In0.5625Ga0.4375As0.375P0.625/HgxMg1−xS (x = 0.625) interface, coherently strained to (001)-oriented InP
functional: ML-HSE06 with spin–orbit coupling
remark: this method failed a lab check
valence-band offset (first layer minus the second layer): 0.84 eV

GaSb/InxAl1−xAs (x = 0.0625) interface, coherently strained to (001)-oriented GaAs0.75Sb0.25
functional: ML-HSE06 with spin–orbit coupling
remark: this method failed a lab check
valence-band offset (first layer minus the second layer): 1.52 eV

GaAs1−xPx (x = 0.0625)/InxAl1−xAs (x = 0.0625) interface, coherently strained to (001)-oriented AlAs0.75Sb0.25
functional: ML-HSE06 with spin–orbit coupling
remark: this method failed a lab check
valence-band offset (first layer minus the second layer): 0.55 eV

InxAl1−xP (x = 0.8125)/AlxGa1−xAs (x = 0.5625) interface, coherently strained to (110)-oriented GaAs
functional: ML-HSE06 with spin–orbit coupling
remark: this method failed a lab check
valence-band offset (first layer minus the second layer): -0.10 eV

AlxGa1−xN (x = 0.125)/In0.375Al0.5625Ga0.0625N interface, coherently strained to (0001)-oriented Al0.375Ga0.625N
functional: ML-HSE06 with spin–orbit coupling
remark: this method failed a lab check
valence-band offset (first layer minus the second layer): -0.21 eV

InxAl1−xAs (x = 0.4375)/In0.75Al0.25As0.375P0.625 interface, coherently strained to (001)-oriented InP
functional: ML-HSE06 with spin–orbit coupling
remark: this method failed a lab check
valence-band offset (first layer minus the second layer): 0.08 eV

InAs1−xPx (x = 0.25)/AlxGa1−xAs (x = 0.5625) interface, coherently strained to (001)-oriented InAs0.3125P0.6875
functional: ML-HSE06 with spin–orbit coupling
remark: this method failed a lab check
valence-band offset (first layer minus the second layer): 0.05 eV

Al0.125Ga0.875As/Zn0.3125Cd0.6875S on GaAs(110)
functional: ML-HSE06 with spin–orbit coupling
remark: this method failed a lab check
valence-band offset (first layer minus the second layer): 1.42 eV

InxAl1−xAs (x = 0.1875)/Si interface, coherently strained to (110)-oriented Si
functional: ML-HSE06 with spin–orbit coupling
remark: this method failed a lab check
valence-band offset (first layer minus the second layer): 0.17 eV

In0.625Ga0.375As0.9375P0.0625/In0.6875Ga0.3125P on InP(110)
functional: ML-HSE06 with spin–orbit coupling
remark: this method failed a lab check
valence-band offset (first layer minus the second layer): 0.36 eV

In0.1875Al0.125Ga0.6875As0.5P0.5/ZnS0.625Se0.25Te0.125 interface, coherently strained to (001)-oriented GaAs
functional: ML-HSE06 with spin–orbit coupling
remark: this method failed a lab check
valence-band offset (first layer minus the second layer): 0.57 eV

InAs/AlAs0.6875Sb0.3125 on AlSb(001)
functional: ML-HSE06 with spin–orbit coupling
remark: this method failed a lab check
valence-band offset (first layer minus the second layer): -0.02 eV